Machine-learning estimates, not calculations

1. ZnTe [F-43m], Mg on the Zn site paired with a Zn vacancy, q = -2, zinc-blende: ML-r2SCAN hopping barrier for long-range diffusion 1.27 eV
2. β-Ga2O3 [C2/m], Mo substituting for Ga beside a Be atom occupying a Ga site: ML-estimated HSE06 (remark: shallow levels aren't counted) CBM-referenced depth of ε(+2/+1) 2.39 eV
3. monoclinic ZrO2, substitutional Ti on the Zr sublattice next to Ti in place of one Zr atom: estimated HSE06 binding energy evaluated at the host's own trapped hole's level -0.08 eV
4. SnO2, Br interstitial in the +3 charge state, rutile: estimated r2SCAN diffusion barrier 1.14 eV
5. wurtzite GaN [P63mc], Al on Ga's site next to Sb on Ga's site: ML-estimated HSE06 binding energy when E_F lies at the conduction band's bottom -0.02 eV
6. monoclinic HfO2 [P21/c], substitutional aluminum on the hafnium sublattice paired with a potassium atom at an interstitial site: surrogate HSE06 binding energy of the neutral pair 5.78 eV
7. 2H-MoS2 [P63/mmc], substitutional Be on the Mo site next to substitutional Nb on the Mo site: surrogate HSE06 E_B (neutral) 0.37 eV
8. α-Al2O3 [R-3c], substitutional Lu on the Al site paired with Ta at a site normally held by Al at nearest-neighbour distance: ML-HSE06 (remark: shallow levels aren't counted) +1/0 level, VBM-referenced 5.65 eV
9. InGaZnO4 [P2/m], complex of Ag occupying one Ga site and a single W atom replacing In at nearest-neighbour separation, an ordered alloy: estimated HSE06 stabilization energy of the pair in Ag_Ga(-1) + W_In(+3) → Ag_Ga–W_In(+2) 1.18 eV
10. In0.5Ga0.5As, with In and Ga in alternate (001) planes (the real alloy is mostly random), S on As's site next to Zr on In's site: ML-HSE06 complex binding energy, S_As(+1) + Zr_In(+1) → S_As–Zr_In(+2) -0.39 eV
11. bulk hexagonal BN, complex of substitutional Ca on the B sublattice and a Ni atom occupying a B site: ML-estimated HSE06 (remark: shallow levels aren't counted) transition level for +1/0 relative to the VBM 1.31 eV
12. bulk 2H-WSe2, C_W-Ti_W pair: surrogate HSE06 charge-neutral pair binding energy 0.42 eV
13. 4H-SiC, nearest-neighbor pair of a Co atom at an interstitial site and F on the C site: surrogate HSE06 (remark: shallow levels aren't counted) thermodynamic charge transition level (+4/+3) from the valence band 0.12 eV
14. bixbyite In2O3, substitutional N on the O site with Sr on the In sublattice as its nearest neighbour: surrogate HSE06 (remark: shallow levels aren't counted) ε(+1/-1) − E_V 2.22 eV
15. zinc-blende ZnS, Ta on the Zn sublattice immediately neighbouring the Al-on-Zn substitution: ML-predicted HSE06 stabilization energy of the pair in Al_Zn(+1) + Ta_Zn(-1) → Al_Zn–Ta_Zn(0) 0.53 eV
16. cubic BAs [F-43m], Nb_B-F_i pair: surrogate HSE06 (remark: shallow levels aren't counted) ε(+1/0) − E_V 0.96 eV